Estimated by a model fitted to DFT

At the ML-estimated r²SCAN+rVV10 level, a ThSe(100)/Lu2Si2O7(010) stack (remark: this method failed a lab check: work of separation) shows a work of separation of 1.4 J/m².
According to ML-estimated r²SCAN+rVV10, P4/mmm CuAu(001) on Cmc21 Cs2Se3(010) (remark: this method failed a lab check: work of separation) has a work of separation of 1.18 J/m².
According to ML-estimated r²SCAN+rVV10, a film of CuPd(110) on Si3N4(0001) (α-silicon nitride type) (remark: this method failed its lab check) has a work of separation of 1.71 J/m².
At the ML-estimated r²SCAN+rVV10 level, a NbGa3(112)/LiBr(100) stack (remark: this method failed a lab check: work of separation) shows a work of separation of 0.44 J/m².
At the ML-estimated r²SCAN+rVV10 level, a NbB(111)/PbTi3O7(100) stack (remark: this method failed a lab check: work of separation) shows a work of separation of 1.67 J/m².
According to ML-estimated r²SCAN+rVV10, a ZrC(100)/RuSi(100) stack (remark: this method failed a lab check: work of separation) has a work of separation of 3.39 J/m².
At the ML-estimated r²SCAN+rVV10 level, a V3B2(110)/ScAl3(100) stack shows a work of separation of 4.15 J/m².
At the ML-estimated r²SCAN+rVV10 level, a LaPd3(110)/Ag(111) stack shows a work of separation of 2.47 J/m².
According to ML-estimated r²SCAN+rVV10, a CaMoO4(001)/hexagonal Si3N4(10-10) stack has a work of separation of 1.42 J/m².
At the ML-estimated r²SCAN+rVV10 level, a film of Hf(0001) on orthorhombic perovskite-type CaZrO3(001) (remark: this method failed a lab check: a work of adhesion's change between two substrates) shows a work of separation of 2.3 J/m².
At the ML-estimated r²SCAN+rVV10 level, a Ru7B3(0001)/BaMg2P2(0001) stack (remark: this method failed a lab check: work of separation) shows a work of separation of 2.88 J/m².
According to ML-estimated r²SCAN+rVV10, a film of Ir(001) on FeB-type ZrSi(111) (remark: this method has passed no lab check, and failed one on pairs that react) has a work of separation of 5.02 J/m².